crystal; space group; case; method; remark; result
Cs4I3Br (010) surface; Cmmm; from the bulk band edges; ML-r2SCAN+rVV10; -; valence band maximum below the vacuum level 5.54 eV
amorphous Si61Al24Ta15 oxynitride with 6% N; -; -; ML-r2SCAN; a learned potential made the glass; formation energy per atom -2.81 eV atom⁻¹
amorphous B71Co13Zr16; -; -; ML-r2SCAN; "a learned potential made the glass; the modulus is about 15% above a fully relaxed glass's"; tensile modulus 243 GPa
NbIr on Si(111); -; -; ML-r2SCAN with HSE06 band edges; this method failed a lab check; ΦBn 0.52 eV
Y2Pt intermetallic; Pnma; (101) surface; ML-r2SCAN; -; WF 3.05 eV
CaPtGa2 intermetallic; Cmcm; interchange of one Pt atom and one Ga atom, charge: 0; ML-r2SCAN; -; defect formation energy E_form of a closely spaced antisite pair 1.32 eV
yttrium indium nitride Y4InN5; I4/mmm; -; ML-r2SCAN+rVV10; -; direction-averaged phonon thermal conductivity of the isotopically pure crystal at 300 K from the Boltzmann transport equation with r2SCAN 9.2 W/m·K
Al0.875Ga0.125As0.9375Sb0.0625/SiGe (96.875% Ge), pseudomorphic on Si0.75Ge0.25(001); -; -; ML-HSE06+SOC; this method failed a lab check; barrier height for holes going from Al0.875Ga0.125As0.9375Sb0.0625 to Si0.03125Ge0.96875 -0.95 eV